According to ML-DFT (r2SCAN), Ni5GeSi (space group P63cm) has a modulus of rigidity (G) of 76 GPa.
According to ML-DFT (PBEsol), Bi5 La1 O24 Sb2 W4 (space group P-1) has a modulus of rigidity (G) of 42.2 GPa.
At the ML-DFT (r2SCAN) level, Hg1 Mn1 O5 Sm1 (space group P4/nmm) shows a modulus of rigidity (G) of 29.6 GPa.
At the ML-r2SCAN+rVV10 level, As1 Sb3 Se6 (space group Cm) shows a modulus of rigidity (G) of 15.9 GPa.
According to ML-r2SCAN+rVV10, Ba6 Sb1 Se8 Y1 (space group P-6m2) has a modulus of rigidity (G) of 22.3 GPa.
According to ML-DFT (r2SCAN), Co2 Pd1 Pt8 (space group Cmmm) has a modulus of rigidity (G) of 90 GPa.
According to ML-r2SCAN+D4, Te36 Zr19 (space group P-3m1) has a modulus of rigidity (G) of 19.1 GPa.
At the ML-DFT (r2SCAN) level, B1 Ca2 Ge1 Pd6 (space group R-3m) shows a modulus of rigidity (G) of 33.4 GPa.
At the ML-DFT (r2SCAN) level, C1 Ho3 Sn1 (space group R3m) shows a modulus of rigidity (G) of 58 GPa.
According to ML-r2SCAN+U, Cr2 La2 Ni7 O23 Sb4 (space group P-4m2) has a modulus of rigidity (G) of 90 GPa.
At the ML-DFT (r2SCAN) level, Ag1 Ga3 Sr4 (space group Pmm2) shows a modulus of rigidity (G) of 14.8 GPa.
At the ML-DFT (r2SCAN) level, Al1 Ga7 Sr2 (space group P-4m2) shows a modulus of rigidity (G) of 32.2 GPa.